Estimates, from a fitted model

Columns: ML-estimated band-gap energy [eV]; ML-estimated Young's modulus [GPa]
Zn0.9Be0.1Te, 2.48 64
CsYCdS3, 3.25 44.8
CsCl0.02Br0.98, 7.10 21.0
Sc0.7Al0.3N, 2.27 360
CsEuSe4P, 1.96 23.3
KZrTe5As, 0.80 28.0
SmIO, 4.35 56
Ga2HgTe4, 1.30 46.5
Cs0.85K0.15Rb0.84I3, 2.84 10.3
Ga0.25Al0.75SbO4, 4.31 302
RbY4Te6PSe3, 1.08 45.7
Pr2GdBrO4, 4.45 106
Fe3SiCl10, 3.52 24.9
ErBe2Si2As5, 1.05 109
NdBeAsO, 1.92 139
SrSn0.25Ir0.75O3, 0.53 129
Rb2In2PdSe6, 1.64 28.3
ZrBr2.35Cl0.75, 1.12 23.5
P63mc Be0.14Zn0.86O, 3.69 137
Cs2LiBiBr6, 2.75 20.9
LiNb3(BO3)4, 1.88 150
SnOsSe, 0.58 188
AgBr6InRb2, 2.41 24.8
orthorhombic PbBr0.8Cl1.2 (Pnma), 4.05 25.7
Ba2Zn5P4Ag2O18, 3.88 71
Na0.5Li0.5YSiO4, 6.89 133
KGaSn8Se3S15, 2.04 33.4
LaAgSe2, 1.74 63
HgSe2, 1.24 43.0
Cs2ZrAg2Te3.6Se0.4, 1.78 27.7
monoclinic CsBa2Br4.8I0.2 (P21/c), 5.95 23.5
Pb(BiO3)2, 1.74 97